1. Ca14InSn5Pd15 (P4/mmm, #123): ML-HSE predicted band gap including spin-orbit coupling 0.00 eV
2. ScPdPtZn (I-4m2, #119): ML-r²SCAN C44 74.8 GPa
3. In2PaPuO8 (Cmmm, #65): ML-r²SCAN hole effective mass along c 4.6 m_0
4. Tb3Pt6Ga2 (Im-3m, #229): ML-r²SCAN lightness in the CIE L*a*b* color space 79.6